crystal	space group	method	remark	result
ScOs4Si4	I41/acd	ML-PBEsol	-	formation energy from the elements -0.51 eV/atom
crystalline NbSn on a-ZrO2	-	ML-r²SCAN	a learned potential made the glass	rigid work of separation 1.24 J m⁻²